# Machine-learning estimates for real and hypothetical materials

We ran ML-r²SCAN+rVV10 on a two-layer CuS2Br slab (remark: this method failed a lab check) and found that its work of separation is 0.27 J/m².
We ran ML-r²SCAN+rVV10 on a two-layer BaCuP2Se6 slab (remark: this method failed a lab check) and found that its work of separation is 0.27 J/m².
When a two-layer BiNH3F3 slab is calculated with ML-r²SCAN+rVV10 (remark: this method failed a lab check), the work of separation is 0.52 J/m².
We ran ML-r²SCAN+rVV10 on a two-layer MgNi3Cl2(OH)6 slab (remark: this method failed a lab check) and found that its work of separation is 0.67 J/m².
When bilayer Lu2CCl2 is calculated with ML-r²SCAN+rVV10 (remark: this method failed a lab check), the work of separation is 0.24 J/m².
We ran ML-r²SCAN+rVV10 on a two-layer Nb2CuSe4 slab (remark: this method failed a lab check) and found that its work of separation is 0.40 J/m².
When a two-layer PdTeSi slab is calculated with ML-r²SCAN+rVV10 (remark: this method failed a lab check), the work of separation is 0.47 J/m².
When a two-layer Pt2SbTe2 slab is calculated with ML-r²SCAN+rVV10 (remark: this method failed a lab check), the work of separation is 0.56 J/m².
When a two-layer NbNi2Te2 slab is calculated with ML-r²SCAN+rVV10 (remark: this method failed a lab check), the work of separation is 0.38 J/m².
We ran ML-r²SCAN+rVV10 on bilayer NbRhTe4 (remark: this method failed a lab check) and found that its work of separation is 0.37 J/m².
We ran ML-r²SCAN+rVV10 on bilayer IrS2 (remark: this method failed a lab check) and found that its work of separation is 0.56 J/m².
When bilayer PtTeSe is calculated with ML-r²SCAN+rVV10 (remark: this method failed a lab check), the work of separation is 0.39 J/m².
We ran ML-r²SCAN+rVV10 on a two-layer ZrBr slab (remark: this method failed a lab check) and found that its work of separation is 0.28 J/m².
When bilayer Mn2SbTe2 is calculated with ML-r²SCAN+rVV10 (remark: this method failed a lab check), the work of separation is 0.44 J/m².
When a two-layer Co2SbSe2 slab is calculated with ML-r²SCAN+rVV10 (remark: this method failed a lab check), the work of separation is 0.54 J/m².
When a two-layer MoAg2S4 slab is calculated with ML-r²SCAN+rVV10 (remark: this method failed a lab check), the work of separation is 0.25 J/m².
We ran ML-r²SCAN+rVV10 on a two-layer InSb2Te4Br slab (remark: this method failed a lab check) and found that its work of separation is 0.29 J/m².
We ran ML-r²SCAN+rVV10 on bilayer CuBiP2Se6 (space group 148) (remark: this method failed a lab check) and found that its work of separation is 0.27 J/m².
We ran ML-r²SCAN+rVV10 on bilayer GeSb (remark: this method failed a lab check) and found that its work of separation is 0.31 J/m².
When a two-layer Bi2TeSe2 slab is calculated with ML-r²SCAN+rVV10 (remark: this method failed a lab check), the work of separation is 0.29 J/m².
When a two-layer CdC4N2H4Cl2 slab is calculated with ML-r²SCAN+rVV10 (remark: this method failed a lab check), the work of separation is 0.32 J/m².
When a two-layer HfNCl slab is calculated with ML-r²SCAN+rVV10 (remark: this method failed a lab check), the work of separation is 0.25 J/m².
When a two-layer TiAs2Te4 slab is calculated with ML-r²SCAN+rVV10 (remark: this method failed a lab check), the work of separation is 0.33 J/m².
When a two-layer TiSiTe slab is calculated with ML-r²SCAN+rVV10 (remark: this method failed a lab check), the work of separation is 0.46 J/m².
We ran ML-r²SCAN+rVV10 on bilayer AlTe (remark: this method failed a lab check) and found that its work of separation is 0.21 J/m².
When bilayer CaTl2S4 is calculated with ML-r²SCAN+rVV10 (remark: this method failed a lab check), the work of separation is 0.34 J/m².
When a two-layer TaReTe4 slab is calculated with ML-r²SCAN+rVV10 (remark: this method failed a lab check), the work of separation is 0.35 J/m².
When a two-layer Cr(OH)2 slab is calculated with ML-r²SCAN+rVV10 (remark: this method failed a lab check), the work of separation is 0.70 J/m².
We ran ML-r²SCAN+rVV10 on a two-layer Li2TeO3 slab (remark: this method failed a lab check) and found that its work of separation is 0.27 J/m².
We ran ML-r²SCAN+rVV10 on bilayer AgAlP2Se6 (remark: this method failed a lab check) and found that its work of separation is 0.26 J/m².
When a two-layer V2CuF12 slab is calculated with ML-r²SCAN+rVV10 (remark: this method failed a lab check), the work of separation is 0.27 J/m².
We ran ML-r²SCAN+rVV10 on a two-layer Hf2PTe2 slab (remark: this method failed a lab check) and found that its work of separation is 0.36 J/m².